Estimated by a model fitted to DFT

a film of hexagonal Hf(10-11) on orthorhombic SrNbO<sub>3</sub>(010) was studied in ML-r2SCAN+rVV10, where its W<sub>sep</sub> equals 3 J m⁻².

Within ML-r2SCAN+rVV10, a film of tetragonal NbP(103) on cubic CoSi<sub>2</sub>(111) is found to have a W<sub>sep</sub> of 2.3 J m⁻².

Within ML-r2SCAN+rVV10, the RuAl(110)/Al-terminated 211 MAX-structured V<sub>2</sub>AlC(0001) interface (remark: this method has passed no lab check, and failed one on pairs that react) is found to have a W<sub>sep</sub> of 4 J m⁻².

Pm-3m HoHg(111) on Cmcm TiSi2(001) was studied in ML-r2SCAN+rVV10, where its W<sub>sep</sub> equals 2.4 J m⁻².